Surrogate-model predictions

compound, symmetry, case, method, remark, result
diamond cubic Si, Fd-3m, Cl replacing a Si atom next to a Na atom at an interstitial site, ML-HSE06, shallow levels aren't counted, ε(+2/+1) − E_V 0.5 eV
wurtzite AlN, P63mc, "complex of an indium atom occupying an aluminum site and an extra, interstitial carbon atom", surrogate HSE06, shallow levels aren't counted, ε(0/-1) − E_V 3.57 eV
rhombohedral LaAlO3, -, B_La-Li_Al complex, ML-estimated HSE06, -, E_B (neutral) 1.26 eV
quartz-type GeO2, -, complex of P in place of one Ge atom and a Cl atom at an interstitial site, ML-HSE06, shallow levels aren't counted, ε(+2/+1) − E_V 2.4 eV
Ga2O3, C2/m, "Pd migration by the interstitial mechanism, β-phase, charge +4", ML-estimated HSE06, -, kinetic barrier to long-range diffusion 1.14 eV
cubic In2O3, -, Li at an interstitial site with one Na atom in place of a host In atom as its nearest neighbour, ML-predicted HSE06, -, binding energy (positive if they attract) (Na_In(-1) + Li_i(+1) → Na_In–Li_i(0)) 0.84 eV
cubic diamond (C), -, P on C's site next to interstitial Ni, ML-estimated HSE06, -, fixed-charge binding energy (q = 0) 1.84 eV
wurtzite GaN, P63mc, substitutional Mn on the Ga sublattice paired with a C interstitial, ML-predicted HSE06, shallow levels aren't counted, thermodynamic charge transition level (0/-1) from the valence band 2.55 eV
ZnO, P63mc, "interstitial Ru atom in charge state +4, wurtzite", surrogate r2SCAN, -, rate-limiting migration barrier 1.57 eV
α-quartz SiO2, -, C on O's site next to Sr on Si's site, ML-estimated HSE06, shallow levels aren't counted, transition level above valence band (-1/-2) 5.78 eV
LiTaO3, -, "interstitial Be atom with charge +2, rhombohedral", estimated HSE06, -, diffusion barrier 1.01 eV
"SiGe, ordered as zinc blende (the real alloy is random)", -, Sn on Ge's site next to interstitial Cr, ML-predicted HSE06, -, binding energy of the +1 complex 0.12 eV
monoclinic ZrO2, P21/c, one Mg atom in place of a host Zr atom next to the O-on-Zr substitution, surrogate HSE06, -, complex binding energy for total charge -3 0.26 eV
sapphire (Al2O3), -, nearest-neighbour configuration of a single H interstitial and a single Cl interstitial, ML-estimated HSE06, shallow levels aren't counted, transition level above valence band (+3/+2) 0.01 eV
TiSi2, Fddd, "lithium migration by the vacancy mechanism, C54, on Si's site, paired with a vacancy of Si", ML-r2SCAN, -, migration barrier 1.23 eV
h-BN, P63/mmc, nearest-neighbor pair of interstitial Mn and an Al_B substitution, estimated HSE06, shallow levels aren't counted, position of the +1/0 level above the VBM 3.03 eV
β-Si3N4, P63/m, Sn on Si's site next to Y on Si's site, ML-predicted HSE06, -, fixed-charge binding energy (q = 0) 0.07 eV
bixbyite Y2O3, -, first-neighbour pair formed by Sn on the Y sublattice and Be occupying one Y site, ML-estimated HSE06, shallow levels aren't counted, "+2/+1 level, VBM-referenced 0.89 eV"
HfZrO4, Pc, "C on O's site next to Ca on Hf's site, an ordered alloy", surrogate HSE06, -, binding energy (positive if they attract) (C_O(0) + Ca_Hf(-2) → C_O–Ca_Hf(-2)) 0.22 eV
fluorite CeO2, -, nearest-neighbour pair of the Be interstitial and one Cu atom in an interstitial position, ML-estimated HSE06, shallow levels aren't counted, ε(+4/+3) above the valence band maximum 1.43 eV
2H-WS2, -, tungsten vacancy beside a rhenium atom occupying a tungsten site, ML-HSE06, -, pair binding energy (Re_W(0) + v_W(-3) → Re_W–v_W(-3)) 1.21 eV
SiC, -, "vacancy-assisted I on Si sites (with V_Si) carrying total charge 0, 4H", surrogate r2SCAN, -, migration energy 4.68 eV
monoclinic HfO2, P21/c, Li_Hf-N_O pair, ML-estimated HSE06, -, E_B (neutral) 4.09 eV
"crystalline InGaZnO4, with Ga and Zn ordered in rows", -, Fe_Ga substitutional defect and the Sr-on-In substitution on neighbouring sites, ML-estimated HSE06, shallow levels aren't counted, 0/-1 thermodynamic level (from VBM) 0.82 eV
sphalerite ZnTe, -, Hf_Zn substitutional defect and Cu at an interstitial site side by side, estimated HSE06, shallow levels aren't counted, transition level above valence band (+1/-1) 1.93 eV
2H-WSe2, P63/mmc, first-neighbour pair formed by Cu substituting for W and a single P atom replacing W, ML-HSE06, -, "energy lowering upon pairing, Cu_W(0) + P_W(-1) → Cu_W–P_W(-1) 0.48 eV"
Ta, -, "Ta-site Mg with an adjacent Ta vacancy, bcc", ML-estimated r2SCAN, -, hopping barrier for long-range diffusion 0.75 eV
CaF2, Fm-3m, extra Ni atom between lattice sites immediately neighbouring Be at an interstitial site, ML-predicted HSE06, -, pair binding energy (Be_i(+2) + Ni_i(0) → Be_i–Ni_i(+2)) 0.54 eV
zinc-blende ZnSe, -, diffusing Sb interstitials in charge state +1, ML-estimated r2SCAN, -, kinetic barrier to long-range diffusion 0.72 eV
zinc-blende GaAs, -, Hf at a Ga site next to a H_i interstitial, ML-HSE06, -, binding energy for all-neutral constituents 1.74 eV
rutile SnO2, -, Fe_i-Fe_i complex, ML-HSE06, -, charge-conserving binding energy for Fe_i(+1) + Fe_i(+2) → Fe_i–Fe_i(+3) -0.35 eV
GaP, -, "P-site N with an adjacent P vacancy with charge -2, zinc-blende", surrogate HSE06, -, rate-limiting migration barrier 2.67 eV